# Properties predicted by machine learning for possibly hypothetical materials

SrCo2Ga5 (Immm) by ML-r²SCAN → permittivity at 633 nm (ε1) -2
Nb8InRu3O22 (Cmcm) by ML-r²SCAN → permittivity at 633 nm (ε1) 8
Sc2SbAl9 (P4/mmm) by ML-r²SCAN → permittivity at 633 nm (ε1) -18
BaLa5Se6 (P-4) by ML-r²SCAN+rVV10 → permittivity at 633 nm (ε1) 0
YIr2Ge2 (I4/mmm) by ML-r²SCAN → permittivity at 633 nm (ε1) 3
La3Cu2Al7 (R-3m) by ML-r²SCAN → permittivity at 633 nm (ε1) -3
ScBTi (P63/mmc) by ML-r²SCAN → permittivity at 633 nm (ε1) 3
Ti5PdZn2 (I4/mmm) by ML-r²SCAN → permittivity at 633 nm (ε1) -3
BaPdZn2In4 (R-3m) by ML-r²SCAN → permittivity at 633 nm (ε1) -7
TiV4As3 (P3m1) by ML-r²SCAN → permittivity at 633 nm (ε1) 2
La4Bi3O4S4 (I-42m) by ML-r²SCAN → permittivity at 633 nm (ε1) 5
SrMgPd2Au4 (R-3m) by ML-r²SCAN → permittivity at 633 nm (ε1) -8
CaAuZnIn2 (P-3m1) by ML-r²SCAN → permittivity at 633 nm (ε1) -11
Li3Mg4Al3 (P63/mmc) by ML-r²SCAN → permittivity at 633 nm (ε1) -19
Ti3Al4Si2 (P-62m) by ML-r²SCAN → permittivity at 633 nm (ε1) 4
AgPdAu2 (Pmmn) by ML-r²SCAN → permittivity at 633 nm (ε1) -7
Pd2CrGa (P4/mmm) by ML-r²SCAN → permittivity at 633 nm (ε1) -3
Mg5Ag5Zn2 (R-3m) by ML-r²SCAN → permittivity at 633 nm (ε1) -15
ZrCoGa3 (Pmn21) by ML-r²SCAN → permittivity at 633 nm (ε1) 7
ScCuMg (Pnma) by ML-r²SCAN → permittivity at 633 nm (ε1) -9
Ni4As3In (R-3m) by ML-r²SCAN → permittivity at 633 nm (ε1) -4
Ga8Cu15Ag5 (P42/m) by ML-r²SCAN → permittivity at 633 nm (ε1) -15
La2Mg3SnGe4 (P-4m2) by ML-r²SCAN → permittivity at 633 nm (ε1) 4
ScCoNi2 (P4/mmm) by ML-r²SCAN → permittivity at 633 nm (ε1) 4